{"formula": "melt-quenched amorphous aluminum silicon phosphorus oxynitride (Si/(Al+Si+P) = 0.4, P/(Al+Si+P) = 0.11, N/(N+O) = 0.35)", "xc": "ML-r2SCAN", "remark": "a learned potential made the glass", "dielectric constant κ (static)": 8}